Pm-3m CoGa(110) on R-3m RbSmS2(0001)
functional: ML-r2SCAN+rVV10 with HSE06 band edges
remark: this method failed a lab check; 4f levels left out
E_c − E_F at the interface: 2.8 eV

tetragonal Ta2B(001) deposited on monoclinic As2Te3(001)
functional: ML-r2SCAN+rVV10 with HSE06 band edges
remark: this method failed a lab check
E_c − E_F at the interface: 0.1 eV